Machine-learning estimates, not calculations

Task: estimate the estimated r2SCAN+rVV10 result for hexagonal NiAs(10-11)/trigonal Ag2F(10-10).
Answer: work of separation 1.7 J/m²

Task: estimate the estimated r2SCAN+rVV10 result for tetragonal ZrSiSe(001)/orthorhombic GeAsSe(001) (remark: this method failed a lab check: work of separation).
Answer: work of separation 0.3 J/m²

Q: What does estimated r2SCAN+rVV10 give for the interface between Au(001) and NiGe(210) (remark: this method has passed no lab check, and failed one on pairs that react)?
A: The work of separation is 2.2 J/m².

Q: What does estimated r2SCAN+rVV10 give for orthorhombic ScGe2(021)/monoclinic MgGeO3(110) (remark: this method failed a lab check: work of separation)?
A: The work of separation is 1 J/m².

Task: estimate the estimated r2SCAN+rVV10 result for orthorhombic InBr(010)/cubic BaTe(100).
Answer: work of separation 0.4 J/m²

Q: What does estimated r2SCAN+rVV10 give for cubic La(100)/palmierite-type Sr3V2O8(01-12) (remark: this method failed a lab check: work of separation)?
A: The work of separation is 1.2 J/m².

Task: estimate the estimated r2SCAN+rVV10 result for orthorhombic Ru5Si3(110)/cubic ScAl3(110).
Answer: work of separation 4.4 J/m²

Q: What does estimated r2SCAN+rVV10 give for orthorhombic NiSi(011)/B2 ErMg(100)?
A: The work of separation is 3.6 J/m².

Task: estimate the estimated r2SCAN+rVV10 result for I4/mcm Nb5Si3(100) on Fm-3m LaTe(100).
Answer: work of separation 2.1 J/m²

Q: What does estimated r2SCAN+rVV10 give for Fm-3m Ag(111) on P-6m2 NbN(10-11)?
A: The work of separation is 2.6 J/m².

Task: estimate the estimated r2SCAN+rVV10 result for WC-type MoP(10-11)/hexagonal Hf(10-11).
Answer: work of separation 4.5 J/m²

Task: estimate the estimated r2SCAN+rVV10 result for P-31m Ta2N(10-10) on P63mc ZnO(10-10) (remark: this method failed a lab check: work of separation).
Answer: work of separation 2.7 J/m²

Q: What does estimated r2SCAN+rVV10 give for cubic AlAs(100)/tetragonal HfO2(001)?
A: The work of separation is 1.4 J/m².

Task: estimate the estimated r2SCAN+rVV10 result for Pm-3m RbCaF3(110) on Fm-3m CaTe(100).
Answer: work of separation 0.9 J/m²

Q: What does estimated r2SCAN+rVV10 give for the interface between Pb(111) and Sn-terminated SrSnO3(010) (remark: this method failed a lab check: a work of adhesion's change between two substrates)?
A: The work of separation is 0.9 J/m².

Q: What does estimated r2SCAN+rVV10 give for hexagonal ZrB2(10-11)/monoclinic Ir4Si5(001)?
A: The work of separation is 3.4 J/m².